Estimates for ideal, clean interfaces

crystal & method & remark & work of separation [J/m²] \\
\hline
Cd(0001) on IrSi(011) (MnP structure) & ML-r2SCAN+rVV10 & this method has passed no lab check, and failed one on pairs that react & 1.7 \\
NaCl (001) (rock salt type)/K (110) interface & ML-r2SCAN+rVV10 & this method failed a lab check: a work of adhesion's change between two substrates & 0.2 \\
Sr-terminated SrMoO₃ (001) (cubic perovskite type)/Pd (001) interface & ML-r2SCAN+rVV10 & this method has passed no lab check, and failed one on pairs that react & 1.7 \\
CsCl-type TiTc (111)/hexagonal Cd (0001) & ML-r2SCAN+rVV10 & - & 2.4 \\
orthorhombic Nb₂C (201)/cubic SrMg (111) & ML-r2SCAN+rVV10 & - & 2.6 \\
cubic Ni₃Ge (110)/cubic VN (100) & ML-r2SCAN+rVV10 & - & 3 \\
hexagonal ZrB₂ (0001)/cubic TiC (100) & ML-r2SCAN+rVV10 & - & 3.9 \\
β-Ta₂N (10-10)/cubic CoSi₂ (110) & ML-r2SCAN+rVV10 & - & 3.6 \\